Neural-network predictions for materials that may not exist

ML-DFT (r2SCAN) run on HfO₂ (hafnia) (#14), (111̄) slab, from the bulk band edges finished: electron affinity = 2.61 eV
ML-hybrid DFT (HSE06) run on CrSnTaO6 (C2/m), (001) surface, from the bulk band edges finished: electron affinity = 3.15 eV
ML-hybrid DFT (HSE06) run on (110)-oriented NF₄LiSeO₄ surface (#33), from the bulk band edges finished: electron affinity = 3.88 eV
ML-DFT (r2SCAN) run on La4P2Se2S (C2/c), (110) surface, from the bulk band edges finished: electron affinity = 3.62 eV
ML-DFT (r2SCAN) run on (113̄)-oriented double perovskite LiPr₂OsO₆ surface, from the bulk band edges (remark: 4f levels left out) finished: electron affinity = 3.78 eV
ML-r²SCAN+rVV10 run on ZnIn3AsS4 (P1), (013) surface, from the bulk band edges finished: electron affinity = 4.62 eV
ML-r²SCAN+rVV10 run on (001)-oriented Cu₂Cd₃S₅ surface (#119), from the bulk band edges finished: electron affinity = 5.03 eV
ML-DFT (r2SCAN) run on (110)-oriented zincblende magnesium oxide surface, from the bulk band edges finished: electron affinity = 1.84 eV